## Gd7LaO12 (I212121, no. 24)
ML-r2SCAN and HSE06 results
maximum thin-film energy harvesting figure of merit: 0.0 GPa

## ZnCd2SeS2 (Cmc21, no. 36)
ML-r2SCAN+rVV10 and r2SCAN results
maximum thin-film energy harvesting figure of merit: 1.6 GPa

## NiMo4O8(PO4)2 (I-42m, no. 121)
ML-r2SCAN+U results
maximum thin-film energy harvesting figure of merit: 0.6 GPa

## SnCuAs2 (P-4m2)
ML-r2SCAN meta-GGA results
maximum thin-film energy harvesting figure of merit: 0.2 GPa

## SnBi2Nb2O9 (Cmc21)
ML-r2SCAN meta-GGA results
maximum thin-film energy harvesting figure of merit: 35.3 GPa

## Ca6TeW3O14 (Cc, no. 9)
ML-r2SCAN+U and HSE06 results
maximum thin-film energy harvesting figure of merit: 2.8 GPa

## NaAcN2H2 (Cm, no. 8)
ML-r2SCAN meta-GGA results
maximum thin-film energy harvesting figure of merit: 3.3 GPa

## SrTiGe3O9 (P-6c2, no. 188)
ML-r2SCAN meta-GGA results
maximum thin-film energy harvesting figure of merit: 0.1 GPa

## Y3MgAlS7 (P63)
ML-r2SCAN meta-GGA results
maximum thin-film energy harvesting figure of merit: 1.0 GPa

## SrCaMgN2 (Cmc21, no. 36)
ML-r2SCAN+rVV10 and r2SCAN results
maximum thin-film energy harvesting figure of merit: 9.5 GPa

## BWN3 (Ama2, no. 40)
ML-r2SCAN meta-GGA results
maximum thin-film energy harvesting figure of merit: 4.4 GPa

## C10H24BrN2AgO5 (C2, no. 5)
ML-r2SCAN+rVV10 and r2SCAN results
maximum thin-film energy harvesting figure of merit: 0.7 GPa

## Mg3GaRhO6 (R3m, no. 160)
ML-r2SCAN meta-GGA results
maximum thin-film energy harvesting figure of merit: 1.1 GPa

## Eu2Sn3S8 (P63mc, no. 186)
ML-r2SCAN meta-GGA results
maximum thin-film energy harvesting figure of merit: 0.6 GPa

## Ba3(BiO3)(VO4) (P63mc, no. 186)
ML-r2SCAN meta-GGA results
maximum thin-film energy harvesting figure of merit: 0.8 GPa

## Ga2GeTe (Pc, no. 7)
ML-r2SCAN+rVV10 and r2SCAN results
maximum thin-film energy harvesting figure of merit: 0.9 GPa